Machine-learning estimates, not calculations

Compound & Space group & System & Theory & Remark & Result \\
\hline
4H-SiC & - & F occupying one C site directly beside substitutional Cl on the Si site & estimated HSE06 & shallow levels aren't counted & +4/+3 thermodynamic level (from VBM) 0.32 eV \\
HfO2 & Pca21 & nearest-neighbor pair of a Sr_Hf substitution and aluminum in place of one hafnium atom & surrogate HSE06 & shallow levels aren't counted & thermodynamic charge transition level (-1/-3) from the valence band 1.87 eV \\